Neural-network predictions for real and hypothetical materials (not first-principles results):

ML-hybrid DFT (HSE06) run on Tl₄GeTiO₆ in C2 finished: predicted band gap = 2.33 eV
ML-hybrid DFT (HSE06) run on Cu2GeSeO5 in P-1 finished: predicted band gap = 2.23 eV
ML-hybrid DFT (HSE06) run on LiYMgCl₆ in P-31c finished: predicted band gap = 6.34 eV
ML-hybrid DFT (HSE06) run on PmSi₇Se₇S₉ in I4₁/a (remark: 4f levels left out) finished: predicted band gap = 2.01 eV
ML-hybrid DFT (HSE06) run on ZnInAsSe in P3m1 finished: predicted band gap = 1.02 eV
ML-hybrid DFT (HSE06) run on Mg₃Cr₂Ni₃S₄O₂₄ in P-1 finished: predicted band gap = 2.49 eV
ML-hybrid DFT (HSE06) run on Li₃Ce₂AgSe₆ in P-1 finished: predicted band gap = 1.33 eV
ML-hybrid DFT (HSE06) run on BaZn₂P₂ in P-3m1 finished: predicted band gap = 1.00 eV